## amorphous zirconium lanthanum yttrium oxynitride (La/(Zr+La+Y) = 0.18, Y/(Zr+La+Y) = 0.14, N/(N+O) = 0.24)
ML-r2SCAN+rVV10 results
remark: a learned potential made the glass
Young's modulus E: 122 GPa

## amorphous Ni58B31Co11
ML-DFT (r2SCAN) results
remark: a learned potential made the glass; the modulus is about 15% above a fully relaxed glass's
Young's modulus E: 159 GPa

## a-Si0.26Se0.35S0.39
ML-r2SCAN+rVV10 results
remark: a learned potential made the glass
Young's modulus E: 11 GPa

## amorphous Fe0.88La0.08Co0.04 alloy
ML-DFT (r2SCAN) results
remark: a learned potential made the glass; the modulus is about 15% above a fully relaxed glass's
Young's modulus E: 109 GPa

## a-Mg0.54W0.24Al0.22O1.59
ML-r2SCAN+rVV10 results
remark: a learned potential made the glass
Young's modulus E: 97 GPa

## amorphous Si70Ge27Al3 oxide
ML-r2SCAN+rVV10 results
remark: a learned potential made the glass
Young's modulus E: 61 GPa

## amorphous As35Se4Ga61
ML-r2SCAN+rVV10 results
remark: a learned potential made the glass
Young's modulus E: 63 GPa

## amorphous 68TiO2-18ZrO2-14MgO (mol%)
ML-r2SCAN+rVV10 results
remark: a learned potential made the glass
Young's modulus E: 127 GPa

## a-Al0.86Sr0.14O1.43
ML-r2SCAN+rVV10 results
remark: a learned potential made the glass
Young's modulus E: 124 GPa

## a-Si-N (31 at.% N, balance Si, density 2.301 g/cm³)
ML-r2SCAN+rVV10 results
remark: a learned potential made the glass
Young's modulus E: 132 GPa

## a-P0.7Al0.2Bi0.1O2.2
ML-r2SCAN+rVV10 results
remark: a learned potential made the glass
Young's modulus E: 54 GPa

## a-As0.38Te0.19Se0.43
ML-r2SCAN+rVV10 results
remark: a learned potential made the glass
Young's modulus E: 16 GPa

## amorphous Si12In23Te65
ML-r2SCAN+rVV10 results
remark: a learned potential made the glass
Young's modulus E: 22 GPa

## amorphous hafnium zirconium aluminum oxynitride (Zr/(Hf+Zr+Al) = 0.27, Al/(Hf+Zr+Al) = 0.19, N/(N+O) = 0.44)
ML-r2SCAN+rVV10 results
remark: a learned potential made the glass
Young's modulus E: 160 GPa

## amorphous Zr0.69C0.31 alloy (density 2.671 g/cm³)
ML-r2SCAN+rVV10 results
remark: a learned potential made the glass
Young's modulus E: 146 GPa

## amorphous Ti62Al38 oxide
ML-r2SCAN+rVV10 results
remark: a learned potential made the glass
Young's modulus E: 139 GPa

## amorphous Zr53La47 oxynitride with 42% N
ML-r2SCAN+rVV10 results
remark: a learned potential made the glass
Young's modulus E: 100 GPa

## a-Al0.49Si0.43Ti0.08O1.75
ML-r2SCAN+rVV10 results
remark: a learned potential made the glass
Young's modulus E: 97 GPa

## a-Si0.7Lu0.3O1.85
ML-r2SCAN+rVV10 results
remark: a learned potential made the glass
Young's modulus E: 76 GPa

## a-Zn0.49W0.23Si0.15Ge0.13O1.74
ML-r2SCAN+rVV10 results
remark: a learned potential made the glass
Young's modulus E: 61 GPa

## a-Si0.45Mg0.33Y0.22O1.56
ML-r2SCAN+rVV10 results
remark: a learned potential made the glass
Young's modulus E: 99 GPa

## amorphous Co86Ca14 oxynitride with 95% N
ML-r2SCAN+rVV10 results
remark: a learned potential made the glass
Young's modulus E: 107 GPa

## a-Ni0.49Si0.42B0.09
ML-DFT (r2SCAN) results
remark: a learned potential made the glass; the modulus is about 15% above a fully relaxed glass's
Young's modulus E: 149 GPa

## a-Zr0.65Al0.31Te0.04O1.85
ML-r2SCAN+rVV10 results
remark: a learned potential made the glass
Young's modulus E: 138 GPa